ML-r2SCAN, quasi-harmonic to first order predicts that ThLaAu2InSn (P-4m2) has a mean linear thermal expansion coefficient at 300 K from r2SCAN of 10.6 10⁻⁶/K.
ML-r2SCAN+rVV10, quasi-harmonic to first order predicts that LiCa$_2$IBr$_2$ClF (P2$_1$/m) has a mean linear thermal expansion coefficient at 300 K from r2SCAN of 26.5 10⁻⁶/K.
ML-r2SCAN, quasi-harmonic to first order predicts that Zr$_3$InN (Pm$\bar{3}$m) has a mean linear thermal expansion coefficient at 300 K from r2SCAN of 6.3 10⁻⁶/K.
ML-r2SCAN, quasi-harmonic to first order gives PdS (P63/mmc) a mean linear thermal expansion coefficient at 300 K from r2SCAN of 11.6 10⁻⁶/K.
ML-r2SCAN, quasi-harmonic to first order predicts that CaGaRhO$_4$ (I2$_1$2$_1$2$_1$) has a mean linear thermal expansion coefficient at 300 K from r2SCAN of 6.1 10⁻⁶/K.
ML-r2SCAN, quasi-harmonic to first order predicts that Ni$_5$PtTe$_4$ (Pm) has a mean linear thermal expansion coefficient at 300 K from r2SCAN of 14.0 10⁻⁶/K.
ML-r2SCAN+rVV10, quasi-harmonic to first order predicts that Sr$_2$AlCuBiBS$_7$ (P2$_1$/m) has a mean linear thermal expansion coefficient at 300 K from r2SCAN of 14.4 10⁻⁶/K.
ML-r2SCAN, quasi-harmonic to first order gives Fe$_7$Cr (R$\bar{3}$m) a mean linear thermal expansion coefficient at 300 K from r2SCAN of 11.7 10⁻⁶/K.
ML-r2SCAN+rVV10 gives Ti$_3$Te$_2$ (I4/mmm) an α$_V$/3 at 300 K of 12.1 10⁻⁶/K.
ML-r2SCAN, quasi-harmonic to first order gives LiBeGaAs$_2$ (P$\bar{4}$m2) a mean linear thermal expansion coefficient at 300 K from r2SCAN of 11.9 10⁻⁶/K.
ML-r2SCAN, quasi-harmonic to first order gives Ba$_4$CuN$_3$ (P2/c) a mean linear thermal expansion coefficient at 300 K from r2SCAN of 15.0 10⁻⁶/K.
ML-r2SCAN, quasi-harmonic to first order gives ZrZn$_4$Cd (F$\bar{4}$3m) a mean linear thermal expansion coefficient at 300 K from r2SCAN of 17.9 10⁻⁶/K.
ML-r2SCAN, quasi-harmonic to first order gives Ti2RuCu (P4/mmm) a mean linear thermal expansion coefficient at 300 K from r2SCAN of 8.7 10⁻⁶/K.
ML-r2SCAN, quasi-harmonic to first order predicts that TaO (Pmm2) has a mean linear thermal expansion coefficient at 300 K from r2SCAN of 5.4 10⁻⁶/K.
ML-DFT (r2SCAN) predicts that ZrMn$_6$B$_6$ (I4/mmm) has an α$_V$/3 at 300 K of 7.8 10⁻⁶/K.
ML-DFT (r2SCAN) predicts that Zr$_3$PbB$_5$ (P$\bar{3}$m1) has an α$_V$/3 at 300 K of 7.4 10⁻⁶/K.